Machine-learning estimates, not calculations

- Au(110) (Fm-3m) on a BeF<sub>2</sub>(10-10) (P3<sub>1</sub>21) substrate: ML-predicted r2SCAN+rVV10 (remark: this method failed a lab check: work of separation) work of separation 0.44 J/m²